| Compound | Symmetry | Case | Method | Remark | Result |
|---|---|---|---|---|---|
| AuCaGa₂ | Cmcm | - | ML-r2SCAN | - | formation energy per atom -0.62 eV atom⁻¹ |
| NiRh₂Te₄ | C2/m | - | ML-r2SCAN | - | modulus of elasticity in shear 36.7 GPa |
| monolayer Sb2Te3 on Pd(111) | - | - | ML-r²SCAN+rVV10 | - | work of separation without relaxation 1.89 J/m² |
| In(101)/bixbyite-type Y₂O₃(110) | - | - | ML-r²SCAN+rVV10 with HSE06 band edges | - | barrier height ΦBn 1.92 eV |
| CaPa2As4 | I-42d | - | ML-PBEsol | - | modulus of elasticity in shear 50 GPa |
| P63/mcm Y5Si3(10-10) on P-4m2 InGaP2(100) [zincblende (110)] | - | - | ML-r²SCAN+rVV10 with HSE06 band edges | this method failed a lab check | barrier height ΦBn 0.90 eV |
| BaNiO₈Se₂ | P3m1 | - | ML-r²SCAN+U | without LO-TO splitting | highest Γ-point phonon frequency 928 cm^-1 |
| Cu₄InLaO₁₂ | P6₃/m | - | ML-r²SCAN+U and HSE06 | - | ε∞ 5.22 |
| La₂Mg₉O₃₆Ru₄Ti₈ | Immm | - | ML-r2SCAN | - | K0 195 GPa |
| amorphous Nb–Sc–O–N (26.8 at.% Nb, 8.9 at.% Sc, 32.1 at.% O and 32.1 at.% N) | - | - | ML-r²SCAN+rVV10 | a learned potential made the glass | material density 4.92 g/cm^3 |
| CuEu₂O₃ | Pnma | - | ML-r2SCAN | - | formation energy per atom -2.52 eV atom⁻¹ |
| Sr6ZrO8 | Fm-3m | at 300 K | ML-r2SCAN | - | isotopically pure κph 4.7 W/mK |